- Si–Te–Se–S glass (15 at.% Si, 6 at.% Te, 50 at.% Se and 29 at.% S): ML-HSE06 (remark: a learned potential made the glass) estimated gap without tail states 2.43 eV
- Ba2Cu3InSn4 [P-4m2]: ML-r2SCAN shear modulus 28.8 GPa
- WB (001)/Pd$_{3}$B (010): ML-r²SCAN+rVV10 (remark: this method failed a lab check) work of separation 3.51 J/m²
- (Pa,Po)O$_{x}$-inserted amorphous SiO$_{2}$/HfO$_{2}$ (inserted cations: 75% Pa, 25% Po): ML-r2SCAN (remark: a learned potential made the glass; this method failed a lab check; the HfO2 is largely crystalline) threshold shift -0.605 V
- Nb$_{2}$SiTe$_{4}$ [P2$_{1}$/c], hydrogen interstitial defect: ML-r²SCAN+rVV10 with HSE06 band edges (remark: further charges may be stable) transition level above valence band (+1/0) 0.14 eV
- NiTe$_{2}$–1L PbI$_{2}$ interface: ML-r²SCAN+rVV10 unrelaxed work of separation 0.20 J/m²
- SbSe$_{6}$Y$_{3}$ [Cmc2$_{1}$], (310) face: an ML model of the study of adsorption in HSE06+D4 (starting from r²SCAN's structures) adsorption energy of O by HSE06+D4 0.33 eV
- BaSrLa4O8 [P1]: ML-r2SCAN electron effective mass 0.81 m_e
- Cr2Te2S [Pmmn]: ML-HSE06 estimated band gap 0.00 eV
- Au3Hf on amorphous HfO2 with 7 O/nm² between them: ML-r2SCAN (remark: a learned potential made the glass; this method failed a lab check) effective work function 4.79 eV
- BiFe [P6$_{3}$/mmc], (10$\bar{1}$2) face: ML-r²SCAN+rVV10 work function 4.27 eV
- TiS$_{2}$–1L SnSe$_{2}$ interface: ML-r²SCAN+rVV10 unrelaxed work of separation 0.24 J/m²